These calculated values have been blurred a little, so none is exact

1. Si, Li–Pt complex (Liᵢ–Pt_Si): approximate HSE06 binding energy (positive if they attract) (Pt_Si(-1) + Li_i(+1) → Pt_Si–Li_i(0)) 0.78 eV
2. GaN, O–Fe complex (O_N–Fe_Ga): approximate HSE06 binding energy (positive if they attract) (between neutral defects) 1.21 eV
3. monoclinic HfO2 (P21/c), Si on Hf's site next to interstitial O: approximate HSE06 binding energy (positive if they attract) (Si_Hf(0) + O_i(+2) → Si_Hf–O_i(+2)) 0.39 eV
4. AlN, Y–B complex (Y_Al–B_Al): approximate HSE06 binding energy (positive if they attract) (Fermi level at the conduction band's bottom) 0.63 eV